Estimates for ideal, clean interfaces

Hf(0001) [P6$_3$/mmc] deposited on CaSe(100) [Fm$\bar{3}$m] was studied in ML-predicted r2SCAN+rVV10 (remark: this method failed a lab check: work of separation), where its work of separation per unit area equals 1.1 J/m^2.
Within ML-predicted r2SCAN+rVV10, Mo$_2$N(101) [I4$_1$/amd] deposited on CaCl$_2$(110) [Pnnm] (remark: this method failed a lab check: work of separation) is found to have a work of separation per unit area of 0.9 J/m^2.
Ta$_2$C(0001) [P$\bar{3}$m1] deposited on LaCd(111) [Pm$\bar{3}$m] was studied in ML-predicted r2SCAN+rVV10, where its work of separation per unit area equals 2.8 J/m^2.
Within ML-predicted r2SCAN+rVV10, Pd$_3$S(001) [Cmcm] deposited on KBiS$_2$(11$\bar{2}$0) [R$\bar{3}$m] (remark: this method failed a lab check: work of separation) is found to have a work of separation per unit area of 1.2 J/m^2.
Within ML-predicted r2SCAN+rVV10, Al$_3$Sc(111)/LiYF$_4$(101) (remark: this method failed a lab check: a work of adhesion's change between two substrates) is found to have an interface separation energy of 0.5 J/m^2.
Within ML-predicted r2SCAN+rVV10, FeAl$_6$(001) [Cmcm] deposited on Sb(0001) [R$\bar{3}$m] is found to have a work of separation per unit area of 1 J/m^2.
HfSi(001) [Pnma] deposited on TlInS$_2$(0001) [P6$_3$/mmc] was studied in ML-predicted r2SCAN+rVV10 (remark: this method failed a lab check: work of separation), where its work of separation per unit area equals 1.2 J/m^2.
Within ML-predicted r2SCAN+rVV10, HfGeTe$_4$(010) [Cmc2$_1$] deposited on MoO$_3$(100) [Pnma] is found to have a work of separation per unit area of 0.2 J/m^2.
YSb(100) [Fm$\bar{3}$m] deposited on MoTe$_2$(0001) [P6$_3$/mmc] was studied in ML-predicted r2SCAN+rVV10 (remark: this method failed a lab check: work of separation), where its work of separation per unit area equals 0.4 J/m^2.
Pd$_2$B(010) [Pnnm] deposited on MgBe$_2$N$_2$(10$\bar{1}$1) [P$\bar{3}$m1] was studied in ML-predicted r2SCAN+rVV10 (remark: this method failed a lab check: work of separation), where its work of separation per unit area equals 1 J/m^2.
Within ML-predicted r2SCAN+rVV10, TaN(11$\bar{2}$0) [P$\bar{6}$m2] deposited on Pd$_4$Se(100) [P$\bar{4}$2$_1$c] is found to have a work of separation per unit area of 4.1 J/m^2.
TiGe$_2$(001) [Fddd] deposited on Ni(100) [Fm$\bar{3}$m] was studied in ML-predicted r2SCAN+rVV10, where its work of separation per unit area equals 4.4 J/m^2.
WSi$_2$(001) [I4/mmm] deposited on Li(100) [Im$\bar{3}$m] was studied in ML-predicted r2SCAN+rVV10, where its work of separation per unit area equals 2.4 J/m^2.
TmAu(111) [Pm$\bar{3}$m] deposited on Ni$_3$P(110) [I$\bar{4}$] was studied in ML-predicted r2SCAN+rVV10, where its work of separation per unit area equals 2.8 J/m^2.
Ni$_2$Si(001) [Pnma] deposited on TiGa$_3$(112) [I4/mmm] was studied in ML-predicted r2SCAN+rVV10, where its work of separation per unit area equals 3.2 J/m^2.
CuPd(110)/NbSi$_2$(11$\bar{2}$1) was studied in ML-predicted r2SCAN+rVV10 (remark: this method has passed no lab check, and failed one on pairs that react), where its interface separation energy equals 3.7 J/m^2.
Within ML-predicted r2SCAN+rVV10, HfC(100) [Fm$\bar{3}$m] deposited on Ir(100) [Fm$\bar{3}$m] is found to have a work of separation per unit area of 4.1 J/m^2.
Within ML-predicted r2SCAN+rVV10, Pm-3m NdCd(100) on P42/mnm RuO2(110) is found to have a work of separation per unit area of 5.1 J/m^2.
Within ML-predicted r2SCAN+rVV10, Mo$_3$Si(110) [Pm$\bar{3}$n] deposited on Ti$_3$AlN(100) [Pm$\bar{3}$m] is found to have a work of separation per unit area of 3.8 J/m^2.
Within ML-predicted r2SCAN+rVV10, MgPd(100) [Pm$\bar{3}$m] deposited on BeO(11$\bar{2}$0) [P6$_3$mc] (remark: this method failed a lab check: work of separation) is found to have a work of separation per unit area of 1.5 J/m^2.
Bi$_2$MgO$_6$(110) [P4$_2$/mnm] deposited on AgI(100) [F$\bar{4}$3m] was studied in ML-predicted r2SCAN+rVV10, where its work of separation per unit area equals 0.7 J/m^2.
MoO$_2$(100) [P4$_2$/mnm] deposited on NiAs(10$\bar{1}$0) [P6$_3$/mmc] was studied in ML-predicted r2SCAN+rVV10, where its work of separation per unit area equals 0.9 J/m^2.
Within ML-predicted r2SCAN+rVV10, V$_8$N(110) [P4$_2$/mnm] deposited on ZrGe$_2$(010) [Cmcm] is found to have a work of separation per unit area of 4.2 J/m^2.
P-3m1 Ti2O(0001) on I4/mmm Tb2O2Te(103) was studied in ML-predicted r2SCAN+rVV10 (remark: this method failed a lab check: work of separation), where its work of separation per unit area equals 2.4 J/m^2.